## In0.125Ga0.875As0.6875P0.3125/AlAsSb (Sb fraction 0.875), (110) orientation, at the in-plane lattice constant of GaSb
ML-HSE06 with spin–orbit coupling results
remark: this method failed a lab check
electron barrier from In0.125Ga0.875As0.6875P0.3125 into AlAs0.125Sb0.875: 1.33 eV

## In0.75Ga0.25As0.4375P0.5625/InAsP (P fraction 0.75), (001) orientation, at the in-plane lattice constant of GaAs
ML-HSE06 with spin–orbit coupling results
remark: this method failed a lab check
electron barrier from In0.75Ga0.25As0.4375P0.5625 into InAs0.25P0.75: 0.00 eV

## InGaP (In fraction 0.75)/AlAs, (001) orientation, at the in-plane lattice constant of In0.125Al0.875As
ML-HSE06 with spin–orbit coupling results
remark: this method failed a lab check
electron barrier from In0.75Ga0.25P into AlAs: 0.23 eV

## InGaN (In fraction 0.1875)/AlGaN (Al fraction 0.125), (10−10) orientation, at the in-plane lattice constant of GaN
ML-HSE06 with spin–orbit coupling results
remark: this method failed a lab check
electron barrier from In0.1875Ga0.8125N into Al0.125Ga0.875N: 0.60 eV

## In0.6875Ga0.3125As/ZnS on In0.5Ga0.5As(001)
ML-HSE06 with spin–orbit coupling results
remark: this method failed a lab check
electron barrier from In0.6875Ga0.3125As into ZnS: 0.68 eV

## ZnMgSe (Zn fraction 0.75)/GaAsP (P fraction 0.0625), (001) orientation, at the in-plane lattice constant of Al0.3125Ga0.6875As
ML-HSE06 with spin–orbit coupling results
remark: this method failed a lab check
electron barrier from Zn0.75Mg0.25Se into GaAs0.9375P0.0625: -0.11 eV

## InAlAs (In fraction 0.9375)/GaSb, (110) orientation, at the in-plane lattice constant of GaSb
ML-HSE06 with spin–orbit coupling results
remark: this method failed a lab check
electron barrier from In0.9375Al0.0625As into GaSb: 0.88 eV

## InGaAs (In fraction 0.625)/GaAs, (001) orientation, at the in-plane lattice constant of InP
ML-HSE06 with spin–orbit coupling results
remark: this method failed a lab check
electron barrier from In0.625Ga0.375As into GaAs: 0.29 eV